PdSbY (Pnma), (211) face; ML-r²SCAN; tensile surface stress averaged over directions: 1.1 N/m